Estimated by a model fitted to DFT

crystal; case; method; remark; result
4H-SiC; nearest-neighbour configuration of Pd on the C sublattice and substitutional Te on the C site; estimated HSE06; shallow levels aren't counted; transition level below conduction band (+3/+2) 2.65 eV
hafnon, HfSiO4; Be_Si substitution paired with a N_i interstitial; ML-estimated HSE06; shallow levels aren't counted; E_C − ε(0/-1) 4.07 eV
monoclinic HfO2; Nb atom occupying a Hf site paired with Ti at a Hf site; ML-estimated HSE06; shallow levels aren't counted; E_C − ε(-1/-2) 0.92 eV